Estimated by a model fitted to DFT

| Crystal | Theory | Remark | Work of separation [J m⁻²] |
|---|---|---|---|
| Xe(110) with a Ni3N(10-11) overlayer | ML-estimated r2SCAN+rVV10 | this method failed a lab check: work of separation | 0.3 |
| Ag3AsS4(010) with a SmSI(0001) overlayer | ML-estimated r2SCAN+rVV10 | - | 0.2 |
| Ti2AlC(0001) with a MgAu(111) overlayer | ML-estimated r2SCAN+rVV10 | - | 3.2 |
| BiOCl(001) with a RuO2(110) overlayer | ML-estimated r2SCAN+rVV10 | this method failed a lab check: work of separation | 0.4 |